All values below are estimates from a machine-learned model of what the named method would give, not calculations or measurements. Some random noise has been added.

Q: What is the ML-estimated r2SCAN interfacial dopant segregation energy for an interface between a-Al2Ti2O7 and Si(001) containing Zr at an interstitial site (remark: an idealized interface; a learned potential made the glass)? A: -1.4 eV.
Within ML-estimated r2SCAN, the segregation energy (best interface site versus semiconductor bulk, negative values favour pile-up) for the Ru/Si(110) heterointerface hosting an interstitial Mn atom (remark: an idealized interface) comes to about -3.1 eV.
The predicted interface segregation energy for Sb occupying one Si site at an interface site in the Zr2Si/SiGe(110) stack (remark: an idealized interface), using ML-estimated r2SCAN, is -1.1 eV.
For the Sb (arsenic type)/SiGe(001) heterointerface hosting a single Hf interstitial (remark: an idealized interface), the segregation energy per dopant atom at the ML-estimated r2SCAN level of theory is about -3.0 eV.
Using ML-estimated r2SCAN, we find that the best-site segregation energy for an interface between W (bcc) and Ge(111) containing the Zn interstitial (remark: an idealized interface) is about -1.70 eV.
This section concerns an interface between ZrCr2 and Si(001) containing a substitutional B atom (remark: an idealized interface), whose interfacial dopant segregation energy in ML-estimated r2SCAN is -0.8 eV.
With exchange and correlation described by ML-estimated r2SCAN, the segregation energy (final minus initial energy as the dopant leaves the semiconductor interior for the best interface site) for the Be_Ge substitutional defect at the interface of Sc (hcp) on Ge(001) (remark: an idealized interface) is about -1.5 eV.
The ML-estimated r2SCAN prediction for the segregation energy (best interface site versus semiconductor bulk, negative values favour pile-up) of the Co_i defect at the interface between TiSb and Si(001) (remark: an idealized interface) is -2.4 eV.
For a system consisting of a single Se atom replacing Si at the interface of YGa6 on Si(111) (remark: an idealized interface), the ML-estimated r2SCAN best-site segregation energy (interface minus semiconductor interior) is -1.7 eV.
The value we adopt for the ML-estimated r2SCAN segregation energy (final minus initial energy as the dopant leaves the semiconductor interior for the best interface site) of an interstitial Ta atom where PdCu3 meets Si(111) (remark: an idealized interface) is about -2.0 eV.
The entry for a substitutional Ga atom in the interfacial region of Pt2Si/SiGe(110) (remark: an idealized interface) records the ML-estimated r2SCAN bulk-to-interface transfer energy (dopant energy at the best interface site minus that in the semiconductor) as about 0.0 eV.
ML-estimated r2SCAN predicts the segregation energy (best interface site versus semiconductor bulk, negative values favour pile-up) for one Pd atom in an interstitial position at an interface site in the Sc3Si5 (AlB2 type with ordered vacancies)/SiGe(001) stack (remark: an idealized interface) to be -2.07 eV.
Estimated dopant segregation energy (positive if the dopant prefers the semiconductor interior to every interface site) for substitutional Se on the Si site at the interface that Si(110) forms with Sc3RuC4 (relaxed from COD 4302610) (remark: an idealized interface) (ML-estimated r2SCAN): -2.9 eV.
For a system consisting of a substitutional Al atom at the interface of Ge(111) with an overlayer of Nb5Si3 (relaxed from COD 1528784) (remark: an idealized interface), the ML-estimated r2SCAN dopant segregation energy (positive if the dopant prefers the semiconductor interior to every interface site) is about -0.64 eV.
The ML-estimated r2SCAN data give the dopant segregation energy for a single Ni interstitial at the interface of Ge(001) with an overlayer of La (remark: an idealized interface) as -2.9 eV.
At the ML-estimated r2SCAN level, the interfacial dopant segregation energy for a substitutional S atom sitting between the TaPd3 (relaxed from COD 1523443) film and the Ge(111) surface (remark: an idealized interface) is -2.2 eV.
The entry for a substitutional Zn atom at the junction of Pd3B and Si(001) (remark: an idealized interface) records the ML-estimated r2SCAN segregation energy (energy change on moving the dopant from inside the semiconductor to its most stable interface site) as about -2.1 eV.
In ML-estimated r2SCAN, the segregation energy (energy change on moving the dopant from inside the semiconductor to its most stable interface site) associated with an interface between Cr3Si and Si(001) containing B at an interstitial site (remark: an idealized interface) is -1.5 eV.
